Estimates, from a fitted model

For each compound: ML-estimated fundamental gap [eV]; ML-estimated formation enthalpy [eV/at.]; ML-estimated bulk modulus [GPa]; ML-estimated elastic modulus E [GPa]; ML-estimated volume per atom [Å^3]
Sr3Bi6PbSe13: 0.49 -0.80 45.3 57 28.6
Ba9Fe2Sb4N6: 0.26 -0.88 42.0 52 27.6
Cr1.9In0.1S3: 1.01 -0.89 77 110 17.13
GeMnAs2: 0.85 -0.18 57 71 22.3
Na4MgSi2Se5.76S0.24: 2.93 -1.15 31.9 41 23.7
EuLu2S4: 1.89 -2.35 73 90 23.2
SnIn6O10: 3.36 -1.83 161 150 13.08
Eu3SbO7: 3.42 -2.99 151 190 13.61
ScAsS4: 2.20 -0.89 27.0 37 23.0
RbBi(IO3)4: 3.49 -0.65 31.9 42 16.50
K1.94Na0.06HgO2: 2.95 -1.21 32.8 38 21.3
Te0.8W0.2O3: 3.21 -1.24 100 200 11.85
Sm3Al0.01Fe0.99O6: 2.86 -3.28 149 160 14.04
Ga0.1In0.9Sb: 0.24 -0.15 48.0 57 33.6
Ho(AgTe)3: 0.60 -0.63 44.8 43 26.7
DyGa3S6: 2.77 -1.29 54 69 21.5
Si0.75Ge0.25O2: 7.32 -2.86 44.6 90 12.77
KSb3Te5: 0.53 -0.30 26.2 35 33.9
Ge2Sb1.94Ho0.06Te4Se: 0.60 -0.23 39.7 50 28.8
CeZn3InAs3P: 0.64 -0.59 65 90 22.0
SrTbFeTiO6: 2.02 -3.11 172 210 11.89
MnTeO3: 3.51 -1.54 58 71 14.67
KLaHfS4: 2.53 -2.05 37.0 49 27.0
Sr8Pt0.97Sn0.03Si2O14: 2.94 -3.00 99 110 14.35
Al0.4Mn0.6N: 1.66 -0.87 171 260 10.07
Ta2Tl2WO10: 3.22 -2.32 110 120 13.97
Cs3CeHg3Bi3Te11: 0.79 -0.63 18.3 25 38.0
Sr2V2(TeO5)3: 2.67 -2.04 70 90 13.69
KGdGeS4: 3.29 -1.46 28.1 37 25.4
Cs2Ba3Te4: 3.13 -1.75 19.1 27 45.6
Bi1.66Sb0.34GdO4Cl: 2.24 -2.17 75 90 16.68
EuInW2O9: 3.62 -2.52 106 120 13.59